Q: What does ML-r2SCAN+U give for triclinic Ba2Fe(BiO3)2 in P-1, No. 2?
A: The vibrational free energy at 600 K is -130 meV atom⁻¹.

Q: What does ML-r2SCAN+U give for hexagonal yttrium manganate (YMnO3) in P63/mmc, No. 194?
A: The vibrational free energy at 600 K is -51 meV atom⁻¹.

Q: What does ML-r2SCAN+U+rVV10 give for monoclinic selenium(IV) chloride (SeCl4) in C2, No. 5?
A: The vibrational free energy at 600 K is -184 meV atom⁻¹.

Q: What does ML-DFT-r2SCAN give for monoclinic Hf2Se3S3 in Pm, No. 6?
A: The vibrational free energy at 600 K is -147 meV atom⁻¹.